1. Al(001)/orthorhombic perovskite-structured NaTaO₃(120) stack: ML-r²SCAN+rVV10 with HSE06 band edges Ec − EF at the interface -0.2 eV
2. Pd(001)/C(110) (diamond type) stack: ML-r²SCAN+rVV10 with HSE06 band edges Ec − EF at the interface 4.0 eV
3. Sb(0001)/Sr-terminated orthorhombic perovskite-structured SrHfO₃(101) stack: ML-r²SCAN+rVV10 with HSE06 band edges Ec − EF at the interface 3.8 eV
4. Cu₃Au(111)/scheelite-structured LiYF₄(112) stack: ML-r²SCAN+rVV10 with HSE06 band edges Ec − EF at the interface 4.4 eV